Approximate values from a learned model for known or invented materials:

[ML-HSE06 + SOC] Ga0.375Al0.625N/In0.0625Al0.8125Ga0.125N heterojunction on In0.125Ga0.875N(0001) (remark: this method failed a lab check): VBO (Al0.625Ga0.375N relative to In0.0625Al0.8125Ga0.125N) = 0.1 eV
[ML-HSE06 + SOC] GaSb/GaAs heterojunction on GaAs(001) (remark: this method failed a lab check): VBO (GaSb relative to GaAs) = 1.2 eV
[ML-HSE06 + SOC] In0.0625Ga0.9375As0.6875Sb0.3125/In0.5Al0.125Ga0.375As heterojunction on InP(001) (remark: this method failed a lab check): VBO (In0.0625Ga0.9375As0.6875Sb0.3125 relative to In0.5Al0.125Ga0.375As) = 0.4 eV
[ML-HSE06 + SOC] GaP0.1875As0.8125/Hg0.375Mg0.625S0.9375Se0.0625 heterojunction on GaAs(001) (remark: this method failed a lab check): VBO (GaAs0.8125P0.1875 relative to Hg0.375Mg0.625S0.9375Se0.0625) = 1.4 eV